ML estimates for known or invented materials (not first-principles results):

ML-r²SCAN run on Al1 Sr2 Ti5 [Cmcm] finished: plasma frequency = 1.7 eV
ML-r²SCAN run on Bi1 Na1 Sb1 Zn1 [I4/mmm] finished: plasma frequency = 4.6 eV
ML-r²SCAN run on Fe2 S3 [C2/m] finished: plasma frequency = 1.2 eV
ML-r²SCAN run on VRuRh5Ir [Immm] finished: plasma frequency = 5.7 eV
ML-r²SCAN+rVV10 run on MnNb3Se8 [P-3m1] finished: plasma frequency = 2.3 eV
ML-r²SCAN run on Mn1 Ni2 Pd1 Te2 [P-43m] finished: plasma frequency = 4.0 eV
ML-r²SCAN run on O12 Sb1 Sc6 [R-3] finished: plasma frequency = 0.8 eV
ML-r²SCAN run on Au3 Ba3 Pt2 Si1 Zn4 [Pm] finished: plasma frequency = 3.4 eV